bismuth gallium yttrium oxide (BiGa2YO6) (C2/c, No. 15)
functional: ML-DFT-r2SCAN
splitting between the lowest and second-lowest conduction bands: 0.52 eV

CdGe(MoO4)2 (P3, No. 143)
functional: ML-DFT-r2SCAN
splitting between the lowest and second-lowest conduction bands: 0.14 eV

C12H12I3N2Sb (P-1)
functional: ML-r²SCAN+rVV10
splitting between the lowest and second-lowest conduction bands: 0.10 eV

C16H23NO8 (P1, No. 1)
functional: ML-r²SCAN+rVV10
splitting between the lowest and second-lowest conduction bands: 0.23 eV

ZnNb2(P2O7)3 (P21/c, No. 14)
functional: ML-DFT-r2SCAN
splitting between the lowest and second-lowest conduction bands: 0.00 eV

zinc aluminum fluoride (ZnAlF5) (C2/c, No. 15)
functional: ML-DFT-r2SCAN
splitting between the lowest and second-lowest conduction bands: 2.97 eV

LaSbS3 (P21/m)
functional: ML-r²SCAN+rVV10
splitting between the lowest and second-lowest conduction bands: 0.46 eV

K2PaF7 (C2/c)
functional: ML-DFT-r2SCAN
splitting between the lowest and second-lowest conduction bands: 0.01 eV

chkalovite (Na2BeSi2O6)
functional: ML-DFT-r2SCAN
splitting between the lowest and second-lowest conduction bands: 1.91 eV

Cs5FBr4 (I4/mmm)
functional: ML-r²SCAN+rVV10
splitting between the lowest and second-lowest conduction bands: 0.49 eV

potassium scandium zirconium selenide (K3Sc3ZrSe8) (R-3m, No. 166)
functional: ML-DFT-r2SCAN
splitting between the lowest and second-lowest conduction bands: 0.06 eV

RbZnP3O9 (R32, No. 155)
functional: ML-DFT-r2SCAN
splitting between the lowest and second-lowest conduction bands: 1.76 eV

C16H15NOS (Cc, No. 9)
functional: ML-r²SCAN+rVV10
splitting between the lowest and second-lowest conduction bands: 0.01 eV

Ti-Ru-Al compound TiRuAl2 (F-43m, No. 216)
functional: ML-DFT-r2SCAN
splitting between the lowest and second-lowest conduction bands: 0.32 eV

KPdVSe4 (I4/mcm)
functional: ML-r²SCAN+rVV10
splitting between the lowest and second-lowest conduction bands: 0.09 eV

Ge3H5P7O5 (P21)
functional: ML-r²SCAN+rVV10
splitting between the lowest and second-lowest conduction bands: 0.02 eV